Source of all values: a machine-learned model estimating the named method's output, not calculations or measurements. Some random noise has been added.

Property: impurity-modified work of separation; system: Bi(0001) bonded to fluorite-type ThO2(111) with B at 11.5 atoms per nm² in between (remark: not checked against measurements); ML-r2SCAN value: 0.65 J/m2.
Using ML-r2SCAN+rVV10, we find that the relaxed work of separation for the Ni(111)/Hf-ended SrHfO3(010) (orthorhombic perovskite structure) junction incorporating 1.0e15 Cl atoms per square centimetre (remark: this method failed a lab check: a work of adhesion's change between two substrates) is about 0.4 J/m².
For reference, the ML-r2SCAN work of separation for a film of Au(111) on MoB(112) (α-MoB structure) with 8.7 S atoms per square nanometre at the interface (remark: not checked against measurements) is 0.2 J/m².
The work of separation after relaxation obtained with ML-r2SCAN+rVV10 for YF3(001) (β-YF3 structure) coated with Sn(100), with 5.7 atoms/nm² of Cr at the boundary (remark: this method failed a lab check: a work of adhesion's change between two substrates) is about 0.6 J/m2.
For Os(0001) in contact with B-type pentoxide-type Nb2O5(111) across an interface containing 7.9 Cl atoms per square nanometre (remark: this method failed a lab check: a work of adhesion's change between two substrates), we find the ML-r2SCAN+rVV10 work of separation (relaxed, with the impurity staying on whichever surface gives the lower energy) to be 0.39 J/m2.
The predicted relaxed film-substrate work of separation for the RuAl(110)-on-ruthenium diboride-type RuB2(210) interface carrying H at a dose of 5.1e14 cm^-2 (remark: this method has passed no lab check, and failed one on pairs that react), using ML-r2SCAN+rVV10, is 3.05 J/m².
Question: For the Ca(111)/FeB-type TiSi(210) junction incorporating B at a dose of 1.3e15 cm^-2 (remark: this method has passed no lab check, and failed one on pairs that react), what is the work of separation (relaxed, with the impurity staying on whichever surface gives the lower energy) in ML-r2SCAN+rVV10? Answer: about 2.4 J/m².
The ML-r2SCAN prediction for the relaxed film-substrate work of separation of Co(0001) bonded to ZrO2(101) (tetragonal zirconia structure) with 13.2 atoms of F per square nanometre in between (remark: not checked against measurements) is about 1.2 J/m².
Evaluating the relaxed film-substrate work of separation for a layer of Pb(001) on a substrate of WSi2(110) (molybdenum disilicide structure) with N at 11.3 atoms per nm² sandwiched between them (remark: not checked against measurements) with ML-r2SCAN gives about 0.3 J/m².
In the case of Mo(110)/Fe2P-type Pd2Si(10-11) with 4.7 atoms of H per square nanometre between film and substrate (remark: this method has passed no lab check, and failed one on pairs that react), the relaxed separation energy per unit area from ML-r2SCAN+rVV10 is about 3.1 J/m².
